These calculated values have been blurred a little, so none is exact

At the approximate DFT-HSE06 level, B_Be-F_O in bromellite (BeO) (remark: B_Be–F_O can rearrange into a lower defect) shows a charge-state transition level (+1/+2) referenced to the VBM of 5.92 eV. According to approximate DFT-HSE06, Si on As's site next to Si on As's site in zinc-blende GaAs [F-43m] has a charge-state transition level (−1/0) referenced to the VBM of 0.08 eV. According to approximate DFT-HSE06, Ta_Hf-Oᵢ in ordered Hf₀.₅Zr₀.₅O₂ [Pc, #7] (alloy in an ordered configuration) (remark: the host may rearrange around Ta_Hf–O_i(-3)) has a charge-state transition level (−3/−2) referenced to the VBM of 4.71 eV. According to approximate DFT-HSE06, Al_Si-Oᵢ in 4H-SiC [P6₃mc, #186] has a charge-state transition level (−3/−1) referenced to the VBM of 3.54 eV.